Ba16Zn3Cd21Sb16O16 (P4mm) by ML-r²SCAN → plasma energy ħω_p 1.0 eV
TmTi14Ag6Sb6 (Amm2) by ML-r²SCAN → plasma energy ħω_p 1.8 eV
Mg2Zr3Ti3Sn4 (I4mm) by ML-r²SCAN → plasma energy ħω_p 2.2 eV
Ga2ReB2 (P4/mbm) by an ML model of the bands' velocities (r²SCAN, with PBEsol's spin-orbit correction) → intraband plasma energy at the r2SCAN level 4.3 eV
UPtSi2 (P4/nmm) by ML-r²SCAN → plasma energy ħω_p 2.0 eV
K4Zr3Se6 (R-3m) by ML-r²SCAN+rVV10 → plasma energy ħω_p 2.1 eV
La4LuGa5 (I422) by ML-r²SCAN → plasma energy ħω_p 2.4 eV
Mn2ZnIn2Ni4Ir2Ru (P1) by ML-r²SCAN → plasma energy ħω_p 2.9 eV
Ga5Ni3Ir5Ru (Amm2) by ML-r²SCAN → plasma energy ħω_p 3.7 eV
SrAg4In8 (I4/mmm) by ML-r²SCAN → plasma energy ħω_p 5.2 eV
Y6NiSn2 (P-62m) by ML-r²SCAN → plasma energy ħω_p 2.4 eV
Cu5Sn6Sb2 (R-3m) by ML-r²SCAN+rVV10 → plasma energy ħω_p 6.1 eV